Estimated by a model fitted to DFT

GaP (F-43m), Mo migration by the interstitial mechanism, zinc-blende, charge 0 by estimated r²SCAN -> migration barrier 1.2 eV